# Surrogate-model predictions for real and hypothetical materials (not first-principles results)

1. amorphous Hf48B43Sc9 oxide: ML-r2SCAN+rVV10 (remark: a learned potential made the glass) formation energy -3.29 eV atom⁻¹
2. melt-quenched amorphous Si<sub>25.3</sub>B<sub>15.5</sub>O<sub>29.6</sub>N<sub>29.6</sub>: ML-r2SCAN+rVV10 (remark: a learned potential made the glass) formation energy -1.81 eV atom⁻¹
3. melt-quenched amorphous hafnium-nitrogen (67 at.% Hf and 33 at.% N): ML-DFT (r2SCAN) (remark: a learned potential made the glass) formation energy -1.03 eV atom⁻¹
4. melt-quenched amorphous Sn<sub>21.7</sub>In<sub>7.8</sub>Ga<sub>6.1</sub>O<sub>64.3</sub>: ML-r2SCAN+rVV10 (remark: a learned potential made the glass) formation energy -1.79 eV atom⁻¹
5. melt-quenched amorphous tantalum-germanium-oxygen (17 at.% Ta, 15 at.% Ge and 68 at.% O, 1.526 g/cc): ML-r2SCAN+rVV10 (remark: a learned potential made the glass) formation energy -2.18 eV atom⁻¹
6. melt-quenched amorphous indium-yttrium-selenium-sulfur (27 at.% In, 22 at.% Y, 10 at.% Se and 41 at.% S): ML-r2SCAN+rVV10 (remark: a learned potential made the glass) formation energy -1.24 eV atom⁻¹
7. amorphous In65Sn35 oxide: ML-r2SCAN+rVV10 (remark: a learned potential made the glass) formation energy -1.77 eV atom⁻¹
8. amorphous Zr33Si28Ba24Ti15: ML-DFT (r2SCAN) (remark: a learned potential made the glass) formation energy -0.29 eV atom⁻¹
9. melt-quenched amorphous Sn<sub>17.5</sub>Ga<sub>13.9</sub>In<sub>5.1</sub>O<sub>63.5</sub>: ML-r2SCAN+rVV10 (remark: a learned potential made the glass) formation energy -1.84 eV atom⁻¹
10. melt-quenched amorphous Ti<sub>19.5</sub>Sc<sub>16.6</sub>O<sub>63.9</sub>: ML-r2SCAN+rVV10 (remark: a learned potential made the glass) formation energy -3.54 eV atom⁻¹
11. melt-quenched amorphous boron-phosphorus (21 at.% B and 79 at.% P): ML-DFT (r2SCAN) (remark: a learned potential made the glass) formation energy -0.07 eV atom⁻¹
12. a-Hf0.64Al0.28Si0.08O1.029N0.554: ML-r2SCAN+rVV10 (remark: a learned potential made the glass) formation energy -2.80 eV atom⁻¹
13. amorphous cobalt-nickel-germanium-boron (69 at.% Co, 13 at.% Ni, 8 at.% Ge and 10 at.% B): ML-DFT (r2SCAN) (remark: a learned potential made the glass) formation energy 0.06 eV atom⁻¹
14. melt-quenched amorphous B<sub>29.6</sub>Hf<sub>5.6</sub>W<sub>2.3</sub>O<sub>62.5</sub>: ML-r2SCAN+rVV10 (remark: a learned potential made the glass) formation energy -2.70 eV atom⁻¹
15. amorphous Hf65Al18Ta9Sc8 oxide: ML-r2SCAN+rVV10 (remark: a learned potential made the glass) formation energy -3.59 eV atom⁻¹
16. amorphous cobalt-lanthanum-boron-carbon (92 at.% Co, 4 at.% La, 2 at.% B and 2 at.% C): ML-DFT (r2SCAN) (remark: a learned potential made the glass) formation energy 0.11 eV atom⁻¹
17. melt-quenched amorphous Si<sub>21</sub>Al<sub>9.2</sub>Ta<sub>8</sub>O<sub>33.3</sub>N<sub>28.4</sub>: ML-r2SCAN+rVV10 (remark: a learned potential made the glass) formation energy -2.10 eV atom⁻¹
18. melt-quenched amorphous In<sub>30.4</sub>Ga<sub>9.6</sub>O<sub>60</sub>: ML-r2SCAN+rVV10 (remark: a learned potential made the glass) formation energy -1.83 eV atom⁻¹
19. melt-quenched amorphous Al<sub>15.1</sub>Ti<sub>10.7</sub>Ta<sub>8.6</sub>O<sub>65.6</sub>: ML-r2SCAN+rVV10 (remark: a learned potential made the glass) formation energy -3.18 eV atom⁻¹
20. melt-quenched amorphous cobalt-silicon-carbon (44 at.% Co, 41 at.% Si and 15 at.% C, 2.772 g/cc): ML-r2SCAN+rVV10 (remark: a learned potential made the glass) formation energy 0.10 eV atom⁻¹
21. amorphous Na44In29Zn27 oxide: ML-r2SCAN+rVV10 (remark: a learned potential made the glass) formation energy -1.70 eV atom⁻¹
22. melt-quenched amorphous In<sub>26.2</sub>Zn<sub>7.6</sub>Hf<sub>6.4</sub>O<sub>59.8</sub>: ML-r2SCAN+rVV10 (remark: a learned potential made the glass) formation energy -2.11 eV atom⁻¹
23. melt-quenched amorphous Si<sub>29.3</sub>Al<sub>11.9</sub>O<sub>23.5</sub>N<sub>35.3</sub>: ML-r2SCAN+rVV10 (remark: a learned potential made the glass) formation energy -1.82 eV atom⁻¹
24. amorphous La50Ta34Pb16 oxide: ML-r2SCAN+rVV10 (remark: a learned potential made the glass) formation energy -3.26 eV atom⁻¹
25. amorphous Ir47Ti30B19Nb4: ML-DFT (r2SCAN) (remark: a learned potential made the glass) formation energy -0.60 eV atom⁻¹
26. amorphous iron-boron-phosphorus (68 at.% Fe, 16 at.% B and 16 at.% P): ML-DFT (r2SCAN) (remark: a learned potential made the glass) formation energy -0.09 eV atom⁻¹
27. melt-quenched amorphous Ta<sub>14.2</sub>Hf<sub>13.9</sub>Si<sub>2.8</sub>O<sub>69</sub>: ML-r2SCAN+rVV10 (remark: a learned potential made the glass) formation energy -3.31 eV atom⁻¹
28. melt-quenched amorphous Ta<sub>20.8</sub>In<sub>7.5</sub>Ti<sub>2.8</sub>O<sub>68.9</sub>: ML-r2SCAN+rVV10 (remark: a learned potential made the glass) formation energy -2.84 eV atom⁻¹
29. melt-quenched amorphous Hf<sub>21.7</sub>Ta<sub>6.9</sub>La<sub>4.3</sub>O<sub>67.1</sub>: ML-r2SCAN+rVV10 (remark: a learned potential made the glass) formation energy -3.61 eV atom⁻¹
30. melt-quenched amorphous Al<sub>20.3</sub>Li<sub>11</sub>Si<sub>11</sub>O<sub>57.8</sub>: ML-r2SCAN+rVV10 (remark: a learned potential made the glass) formation energy -3.00 eV atom⁻¹
31. amorphous Si77H20O3 at 2.230 g/cm³: ML-r2SCAN+rVV10 (remark: a learned potential made the glass) formation energy 0.10 eV atom⁻¹
32. amorphous Sn49Si30Ni21 oxide: ML-r2SCAN+rVV10 (remark: a learned potential made the glass) formation energy -2.08 eV atom⁻¹